## WP2 deposited on GaAs(001)
ML-r²SCAN results
interface energy: 1.6 J m⁻²

## MoB deposited on α-Ga2O3(0001)
ML-r²SCAN results
interface energy: 1.5 J m⁻²